ML-r2SCAN+U gives tetragonal RbFeAs3O9 (P42/mbc, tetragonal) a DOS effective mass md* of the conduction band of 0.41 m0.
ML-r²SCAN predicts that tetragonal ScZr4TiSi4 (P4/m, tetragonal) has a ρ0 × λ of 28.6 ×10⁻¹⁶ Ω m².